formula & theory & remark & static dielectric constant \\
\hline
a-(SiO$_{2}$)$_{0.611}$(B$_{2}$O$_{3}$)$_{0.236}$(TiO$_{2}$)$_{0.115}$(Ta$_{2}$O$_{5}$)$_{0.038}$ & ML-r²SCAN & a learned potential made the glass & 4.7 \\